tetragonal RaCa3Ti4O12 (P4/mmm)
functional: ML-DFT-r2SCAN
hole effective mass: 2.02 m₀

triclinic BaNiF5 (P-1)
functional: ML-DFT-r2SCAN
hole effective mass: 3.3 m₀

GaTeS (P21/c)
functional: ML-DFT-r2SCAN
hole effective mass: 0.58 m₀

LiInSeS (I212121)
functional: ML-DFT-r2SCAN
hole effective mass: 0.94 m₀

trigonal NiCd5O9 (P-3)
functional: ML-r2SCAN+U
hole effective mass: 2.90 m₀

orthorhombic Cd2ZnF6 (Cmce)
functional: ML-DFT-r2SCAN
hole effective mass: 3.9 m₀

rhombohedral GeO (germanium(II) oxide) (R3m)
functional: ML-HSE06 with spin-orbit coupling where it matters, averaged at 300 K
direction-averaged hole mass from HSE06: 0.64 m₀

PrCuOSe (P4/nmm)
functional: ML-DFT-r2SCAN
hole effective mass: 0.82 m₀

tetragonal Ga2NiBr5 (I4mm)
functional: ML-r2SCAN+U+rVV10
hole effective mass: 2.10 m₀

tetragonal ordered Ca0.5Sr0.5F2 (P4/mmm)
functional: ML-DFT-r2SCAN
hole effective mass: 3.4 m₀

triclinic Se12H4O2S5 (P-1)
functional: ML-r2SCAN+rVV10
hole effective mass: 3.3 m₀

CsSnI2Br (I4/mcm)
functional: ML-r2SCAN+rVV10
hole effective mass: 0.120 m₀

CsRbB2Br8 (Pm-3n)
functional: ML-r2SCAN+rVV10
hole effective mass: 4.3 m₀

triclinic BaSb2O3Cl2 (P-1)
functional: ML-r2SCAN+U+rVV10
hole effective mass: 2.88 m₀

monoclinic AlCr5Se8 (Cm)
functional: ML-DFT-r2SCAN
hole effective mass: 1.65 m₀

triclinic Au32Cu15Ge2O4(PO4)15 (P1)
functional: ML-r2SCAN, without spin-orbit coupling, averaged at 300 K, over all directions
avg. m_h*: 7.4 m₀

tetragonal Sr2LiHf2AlSe10 (P4/mnc)
functional: ML-HSE06 with spin-orbit coupling where it matters, averaged at 300 K, over all directions
direction-averaged hole mass from HSE06: 0.82 m₀

triclinic Sc(NH3)Br3 (P-1)
functional: ML-r2SCAN+rVV10
hole effective mass: 2.45 m₀

triclinic Li7Hf4HF24 (P-1)
functional: ML-DFT-r2SCAN
hole effective mass: 23.2 m₀

monoclinic PbZn11W12O48 (C2)
functional: ML-DFT-r2SCAN
hole effective mass: 4.1 m₀

triclinic Li2Ti2AsPO10 (P1)
functional: ML-DFT-r2SCAN
hole effective mass: 5.0 m₀

Cs6AcSm3Sc2Te12 (P-1)
functional: ML-r2SCAN+rVV10
hole effective mass: 0.72 m₀

triclinic V2Se9 (P-1)
functional: ML-r2SCAN+rVV10
hole effective mass: 4.9 m₀

TmCu3O2(SO3)2Br (Pmmn)
functional: ML-r2SCAN+rVV10
hole effective mass: 2.11 m₀